Predictions of a model fitted to DFT for real and hypothetical materials:

single-layer ZrS2/Ir(100) interface by ML-r²SCAN+rVV10 with HSE06 band edges (remark: this method failed a lab check) → electron Schottky barrier 0.75 eV
single-layer antimonene/Mo(111) interface by ML-r²SCAN+rVV10 with HSE06 band edges (remark: this method failed a lab check) → electron Schottky barrier 1.03 eV
monolayer MoSi2N4 on ZrTe2 by ML-r²SCAN+rVV10 with HSE06 band edges (remark: this method failed a lab check) → electron Schottky barrier 1.37 eV
single-layer TiS3/Ru(0001) interface by ML-r²SCAN+rVV10 with HSE06 band edges (remark: this method failed a lab check) → electron Schottky barrier 0.09 eV
monolayer MoSi2N4 on Ti3C2Cl2 by ML-r²SCAN+rVV10 with HSE06 band edges (remark: this method failed a lab check) → electron Schottky barrier 1.24 eV
single-layer PtS2/Ta2Se interface by ML-r²SCAN+rVV10 with HSE06 band edges (remark: this method failed a lab check) → electron Schottky barrier 0.45 eV
monolayer α-In2Se3 (tetrahedral In down) on In(101) by ML-r²SCAN+rVV10 with HSE06 band edges (remark: this method failed a lab check) → electron Schottky barrier 0.15 eV
single-layer SnS/Pd(100) interface by ML-r²SCAN+rVV10 with HSE06 band edges (remark: this method failed a lab check) → electron Schottky barrier 0.84 eV